Values estimated by a neural network for real and hypothetical materials (not calculations).

Crystal & Symmetry & Theory & Highest longitudinal phonon frequency at gamma [cm-1] \\
\hline
LiBaMgSiN$_3$ & #12 & ML-DFT (r2SCAN) & 911 \\
double perovskite Ca$_2$InSbO$_6$ & - & ML-DFT (r2SCAN) & 727 \\
NaBe$_4$AsO$_7$ & #186 & ML-DFT (r2SCAN) & 1102 \\
Al$_2$W$_3$N$_6$ & #193 & ML-DFT (r2SCAN) & 798 \\
Fr$_2$Sn$_2$Te$_5$ & #15 & ML-r²SCAN+rVV10 & 203 \\
Cu$_3$Zn(OH)$_6$Br$_2$ & #166 & ML-DFT (r2SCAN) & 3625 \\
AgGeTiSe$_4$ & #82 & ML-r²SCAN+rVV10 & 316 \\
La2OSe2 & Pnma & ML-DFT (r2SCAN) & 458 \\